Output of a DFT surrogate for possibly hypothetical materials (not simulated directly).

We ran ML-DFT-r2SCAN on Ge2B2O5 (space group P1) and found that its hole mass is 2.23 m_e.